- Cu2Ga2Te3Se [C2], copper vacancy: ML-r2SCAN+rVV10 with HSE06 band edges (remark: further charges may be stable) transition level above valence band (0/-1) 0.01 eV
- Zn2SiO4 (zinc silicate) [Cmmm], titanium replacing silicon: ML-r2SCAN with HSE06 band edges (remark: further charges may be stable) transition level above valence band (0/-1) 3.93 eV